Note: every value here is a machine-learned estimate of the named method's result; none was calculated or measured. Some random noise has been added.

[ML-estimated HSE] The binding energy of the added interstitial for the complex formed when a single H interstitial joins a monovacancy with one Zn substituted in its first shell in diamond cubic silicon (Fd3̄m) (remark: all defects neutral) is 2.5 eV.
Modelling interstitial B next to interstitial Pt in zinc-blende SiGe (F-43m, an ordered alloy) with ML-estimated HSE, one finds that the binding energy (positive if they attract) (between neutral defects) is about 1.4 eV.
For reference, the ML-estimated HSE binding energy (positive if they attract) (between neutral defects) for the scandium-nickel pair (Sc_{i}–Ni_{Si}) in silicon is 1.97 eV.
When the dopant-decorated vacancy Bi3V in diamond cubic Si with an interstitial Zr atom attached is treated with ML-estimated HSE, the trapping energy (energy released when the neutral cluster binds one more neutral interstitial) is 1.6 eV.
According to ML-estimated HSE, the stepwise interstitial binding energy for the complex formed when interstitial Ni joins the vacancy-centred C2V cluster in silicon-I (remark: all defects neutral) equals 2.94 eV.
Based on ML-estimated HSE, the pair binding energy (energy released on pairing) for neutral pair from neutral constituents for a fluorine-for-germanium substitution neighboring a sodium-for-silicon substitution in zinc-blende SiGe (F-43m, an ordered alloy) is estimated at 3.8 eV.
Result for substitutional Se adjacent to substitutional Pt (Se_Ge–Pt_Ge) in α-germanium, ML-estimated HSE level, binding energy (positive if they attract) (between neutral defects): 1.7 eV.
ML-estimated HSE | a vacancy decorated with two B and two As on adjacent substitutional sites in Si-I | total complex binding energy (summed formation energies of the neutral constituents minus that of the neutral cluster) | 4.86 eV
Density functional theory with ML-estimated HSE puts the binding energy of the complex (neutral pair from neutral constituents, positive means attraction) for a pair made of an interstitial Cu atom and an interstitial F atom in diamond cubic Si (Fd$\bar{3}$m, no. 227) at about 0.7 eV.
We consider substitutional Na paired with interstitial Fe in Ge, for which the ML-estimated HSE E<sub>bind</sub> (positive means attraction) for neutral pair from neutral constituents is 2.1 eV.
